Surrogate-model predictions

Crystal	Functional	Remark	Work of separation [J/m²]
Pm-3m RuAl(110) on R-3m RbHoSe2(10-14)	surrogate r2SCAN+rVV10	this method failed a lab check: work of separation	1.29
Hf3AlN(010)/aluminum phosphide (110) interface	surrogate r2SCAN+rVV10	this method failed a lab check: work of separation	2.8
LaMg2(100)/niobium monoxide (100) interface	surrogate r2SCAN+rVV10	-	2.38
P63/mmc Ho(0001) on Ibam Ba2ZnAs2(110)	surrogate r2SCAN+rVV10	this method failed a lab check: work of separation	1.37
potassium trisulfide (010)/titanium trisulfide (001) interface	surrogate r2SCAN+rVV10	-	0.43
nickel antimonide (0001)/lithium zinc nitride (100) interface	surrogate r2SCAN+rVV10	this method failed a lab check: work of separation	1.93
PtCoO2(01-12)/Ag2GeS3(010) interface	surrogate r2SCAN+rVV10	this method failed a lab check: work of separation	1.36
AuZn(111)/YRh2(111) interface	surrogate r2SCAN+rVV10	-	3.2